Machine-learning estimates, not calculations

Within ML-HSE06, an extra C atom between lattice sites immediately neighbouring the Ge-on-B substitution in h-BN is found to have a binding energy (positive if they attract) (Ge_B(+1) + C_i(0) → Ge_B–C_i(+1)) of 0.74 eV. Within estimated HSE06, P on Zn's site next to interstitial Zn in wurtzite ZnO [P63mc] is found to have a binding energy (positive if they attract) (Fermi level at the valence band's top) of -2.3 eV.